Surrogate-model predictions for materials that may not exist:

Calculations on Sc6Fe9Al4As in I4/mcm with ML-r2SCAN yield a bulk modulus of 99 GPa.